Estimates, from a fitted model

# ML-estimated band gap E_g [eV]; ML-estimated bulk modulus [gigapascals]; ML-estimated microhardness [HV]; ML-estimated coefficient of thermal conductivity [W/(m K)]
Mg4Si8Ge15: 0.59 72 533 11
GdH2BrO5: 4.95 54 257 1.4
Sm2S2O: 2.86 90 459 2.2
Sb2Te2.77S0.23: 0.37 37 66 0.9
CsSbS2O7: 4.66 20 220 1.3
RbGaP4O12 [C2/m, No. 12]: 6.91 37 555 2.2
Eu(LiO)3: 3.41 90 583 5.1
Sm0.12Ga1.88O3 [Pna2_1, No. 33]: 4.91 180 1541 3.7
TlRh0.5Cr0.5O3 [Pnma, No. 62]: 1.04 160 715 2.5
Ga4SnTe7: 1.23 27 226 1.0
Cs2Ga4Te7: 1.46 16 134 0.9
K0.6Ag0.4H3Si2O6: 4.45 37 384 1.4
Ba0.02Cd0.48In2.25Ag0.25Te4: 0.76 28 149 0.77
Rb2NaVTe4: 1.08 14 97 0.57
K4Hf3S14: 2.61 29 191 1.8
SrCe2ZnS5: 2.34 66 341 1.0
NdAlSe3: 1.98 63 312 0.9
Na0.92Cu0.08CeP2Se6 [P2_1/c, No. 14]: 1.86 30 198 1.0
AgAlSnS4: 2.32 37 296 0.8
Sn2B2O5: 3.16 36 469 3.3
Y(AgO)3: 2.14 100 299 1.2
NdMgB5O10: 7.18 150 1265 4.8
Sn3Y0.94La0.06ZnO6: 2.48 59 452 1.6
CaPd(BrO3)4: 2.27 24 245 1.8